Estimated by a model fitted to DFT

Formula & Symmetry & System & Method & Remark & (2-/4-) thermodynamic transition level above the valence band edge [eV] \\
\hline
monoclinic HfO2 & P21/c & As on Hf's site next to Y on Hf's site & ML-HSE06 & shallow levels aren't counted & 5.07 \\